Calculated results with some random noise added

Calculations on a complex of an O-on-N antisite and a N-on-O antisite (O_N–N_O) in sinoite (Si2N2O) with approximate hybrid DFT (HSE06) yield a (0/2-) thermodynamic transition level above the valence band edge of 5 eV.

With approximate hybrid DFT (HSE06), we obtain for a complex of substitutional In on the Ga site and substitutional C on the O site (In_Ga–C_O) in β-Ga2O3 (remark: C_O–In_Ga(+4) may not be converged) a (4+/3+) thermodynamic transition level above the valence band edge of 2.26 eV.

With approximate hybrid DFT (HSE06), we obtain for N on O's site next to Sr on La's site in rhombohedral LaAlO3 in R-3c a (-/2-) thermodynamic transition level above the valence band edge of 1.78 eV.

With approximate hybrid DFT (HSE06), we obtain for substitutional Mn on the Ga site (Mn_Ga) in hexagonal GaN a (0/-) thermodynamic transition level above the valence band edge of 1.85 eV.

With approximate hybrid DFT (HSE06), we obtain for Si on Ga's site next to interstitial H in zinc-blende GaP in F-43m a (2+/0) thermodynamic transition level above the valence band edge of 0.6 eV.

With approximate hybrid DFT (HSE06), we obtain for C on As's site next to Ga on As's site in zinc-blende GaAs in F-43m a (+/0) thermodynamic transition level above the valence band edge of 0.12 eV.

With approximate hybrid DFT (HSE06), we obtain for a complex of substitutional Mg on the Si site and substitutional Al on the Si site (Mg_Si–Al_Si) in beta-Si3N4 (remark: the host may rearrange around Al_Si–Mg_Si(+1)) a (+/0) thermodynamic transition level above the valence band edge of 0.15 eV.

Calculations on a complex of O in an interstitial position and substitutional F on the C site (O_i–F_C) in 4H-SiC with approximate hybrid DFT (HSE06) (remark: at or just beyond a band edge in HSE06) yield a (0/-) thermodynamic transition level above the valence band edge of 2.61 eV.

With approximate hybrid DFT (HSE06), we obtain for Si on C's site next to a vacancy of C in C in Fd-3m a (0/-) thermodynamic transition level above the valence band edge of 1.74 eV.

Calculations on Al on Ge's site next to N on O's site in α-quartz GeO2 in P3121 with approximate hybrid DFT (HSE06) yield a (+/0) thermodynamic transition level above the valence band edge of 2.34 eV.

With approximate hybrid DFT (HSE06), we obtain for a complex of substitutional Sc on the Hf site and substitutional N on the O site (Sc_Hf–N_O) in baddeleyite-type HfO2 a (+/2-) thermodynamic transition level above the valence band edge of 2.73 eV.

Calculations on a complex of the vacancy and a substitutional In atom (V_Si–In_Si) in diamond cubic Si in Fd-3m with approximate hybrid DFT (HSE06) yield a (-/2-) thermodynamic transition level above the valence band edge of 1.29 eV.

With approximate hybrid DFT (HSE06), we obtain for a complex of H in an interstitial position and substitutional Ti on the Al site (H_i–Ti_Al) in w-AlN a (0/-) thermodynamic transition level above the valence band edge of 4.63 eV.

Calculations on a complex of the vacancy and a substitutional C atom (V_Ge–C_Ge) in diamond-cubic Ge in Fd-3m with approximate hybrid DFT (HSE06) yield a (0/-) thermodynamic transition level above the valence band edge of -0.12 eV.

Calculations on a complex of substitutional Mg on the In site and substitutional C on the O site (Mg_In–C_O) in bixbyite In2O3 in Ia-3 with approximate hybrid DFT (HSE06) (remark: C_O–Mg_In(+3) has rearranged away from the named sites; at or just beyond a band edge in HSE06) yield a (3+/0) thermodynamic transition level above the valence band edge of 2.74 eV.

With approximate hybrid DFT (HSE06), we obtain for a complex of the In vacancy and substitutional S on the P site (V_In–S_P) in zinc-blende InP (remark: S_P–v_In(+4) can rearrange into a lower defect; the host may rearrange around S_P–v_In(+4); S_P–v_In(+1) can rearrange into a lower defect; S_P–v_In can rearrange into a lower defect; at or just beyond a band edge in HSE06) a (4+/+) thermodynamic transition level above the valence band edge of -0.12 eV.

With approximate hybrid DFT (HSE06), we obtain for a complex of the Zn vacancy and substitutional Al on the Zn site (V_Zn–Al_Zn) in cubic ZnTe a (0/-) thermodynamic transition level above the valence band edge of 0.5 eV.

Calculations on a complex of H in an interstitial position and substitutional Ga on the Mg site (H_i–Ga_Mg) in MgO in Fm-3m with approximate hybrid DFT (HSE06) yield a (0/2-) thermodynamic transition level above the valence band edge of 6.6 eV.

Calculations on a complex of substitutional Y on the Hf site and substitutional Ti on the Hf site (Y_Hf–Ti_Hf) in zircon-type HfSiO4 with approximate hybrid DFT (HSE06) yield a (2-/3-) thermodynamic transition level above the valence band edge of 6.37 eV.

With approximate hybrid DFT (HSE06), we obtain for a complex of H in an interstitial position and the Al vacancy (H_i–V_Al) in cubic AlAs (remark: v_Al–H_i can rearrange into a lower defect) a (0/-) thermodynamic transition level above the valence band edge of 0.4 eV.

Calculations on a complex of substitutional W on the Hf site and substitutional C on the O site (W_Hf–C_O) in HfZrO4 in Pc (ordered arrangement of the alloy atoms) with approximate hybrid DFT (HSE06) (remark: some electrons of C_O–W_Hf(-4) may be the host's own; some electrons of C_O–W_Hf(-5) may be the host's own) yield a (4-/5-) thermodynamic transition level above the valence band edge of 5.05 eV.

With approximate hybrid DFT (HSE06), we obtain for substitutional B on the Be site (B_Be) in wurtzite BeO in P6_3mc (remark: B_Be(-4) can rearrange into a lower defect; B_Be(-4) may not be converged) a (3-/4-) thermodynamic transition level above the valence band edge of 8.82 eV.

With approximate hybrid DFT (HSE06), we obtain for a complex of substitutional Sn on the Si site and substitutional C on the O site (Sn_Si–C_O) in low quartz (SiO2) (remark: C_O–Sn_Si(+3) may not be converged; C_O–Sn_Si(+2) may not be converged; the host may rearrange around C_O–Sn_Si(+2)) a (3+/2+) thermodynamic transition level above the valence band edge of 0.02 eV.

Calculations on a complex of substitutional N on the O site and substitutional N on the O site (N_O–N_O) in Cu2O in Pn-3m with approximate hybrid DFT (HSE06) yield a (+/0) thermodynamic transition level above the valence band edge of 0.43 eV.